Properties predicted by machine learning for real and hypothetical materials (not calculations)

We ran ML-r2SCAN on OsB2 on diamond(111) and found that its interface energy per unit area is 3.63 J m-2.
When IrO2/AlP(001) is calculated with ML-r2SCAN, the interface energy per unit area is -4.48 J m-2.
When ZrB2/Si(111), with interfacial Sn is calculated with ML-r2SCAN, the interface energy per unit area is 1.73 J m-2.
We ran ML-r2SCAN on YPt3 on ZnO(000-1) and found that its interface energy per unit area is -0.27 J m-2.
When MnSi/BAs(001) is calculated with ML-r2SCAN, the interface energy per unit area is 2.10 J m-2.
When YZn12/AlGaN2(000-1) is calculated with ML-r2SCAN, the interface energy per unit area is 1.42 J m-2.
When LaIr2/Ge(110) is calculated with ML-r2SCAN, the interface energy per unit area is 0.11 J m-2.
We ran ML-r2SCAN on Co2Si/Si(111), with interfacial Bi and found that its interface energy per unit area is 0.68 J m-2.
When Pt3Sn on InP(001) is calculated with ML-r2SCAN, the interface energy per unit area is 0.12 J m-2.
We ran ML-r2SCAN on VIr on ZnO(0001) and found that its interface energy per unit area is -0.51 J m-2.
We ran ML-r2SCAN on Mo2S3 on AlGaN2(0001) and found that its interface energy per unit area is 1.54 J m-2.
When WN on Ga2AsSb(110) is calculated with ML-r2SCAN, the interface energy per unit area is -0.96 J m-2.
We ran ML-r2SCAN on NiSi2/β-Ga2O3(100) and found that its interface energy per unit area is 0.50 J m-2.
When La/InP(100) is calculated with ML-r2SCAN, the interface energy per unit area is -3.84 J m-2.
We ran ML-r2SCAN on ReO3/Cd2SeTe(001) and found that its interface energy per unit area is -0.14 J m-2.
We ran ML-r2SCAN on Hf2Ga3/AlN(0001) and found that its interface energy per unit area is 2.07 J m-2.
When HfH2 on 4H-SiC(000-1) is calculated with ML-r2SCAN, the interface energy per unit area is 1.99 J m-2.
We ran ML-r2SCAN on Ni3Ge on In2AsP(110) and found that its interface energy per unit area is 0.90 J m-2.
We ran ML-r2SCAN on Pt2Te3/H-terminated diamond(100) and found that its interface energy per unit area is 0.96 J m-2.
When IrGe/Ge(100) is calculated with ML-r2SCAN, the interface energy per unit area is 0.88 J m-2.
When ScIn3/ZnO(000-1) is calculated with ML-r2SCAN, the interface energy per unit area is -3.00 J m-2.
When Hf2Pd on CdSe(0001) is calculated with ML-r2SCAN, the interface energy per unit area is -0.18 J m-2.
When AuIn2/AlSb(001) is calculated with ML-r2SCAN, the interface energy per unit area is 0.53 J m-2.
When ErPt2/BAs(001) is calculated with ML-r2SCAN, the interface energy per unit area is 0.56 J m-2.